ML estimates (not first-principles results)

## Ge4Te3Pb2Se6O12 (space group P-1)
ML-r2SCAN+D4 results
static k value: 15.5

## Ba3Sc4O9 (space group R-3)
ML-r2SCAN results
static k value: 27.6

## palladium tetrafluoride (space group Fdd2)
ML-r2SCAN and HSE06 results
static k value: 4.60

## MgS3 (space group P2_1/m)
ML-r2SCAN and r2SCAN+rVV10 results
static k value: 7.9

## H7C8N7O11 (space group P2_12_12)
ML-r2SCANh results
static k value: 4.25

## K6ZnCd3Sn4O15 (space group C2/c)
ML-r2SCAN results
static k value: 12.4

## BaSnTeSe (space group P4/nmm)
ML-HSEsol results
static k value: 82

## Y2SiO4(CO3) (space group P-1)
ML-r2SCAN results
static k value: 10.9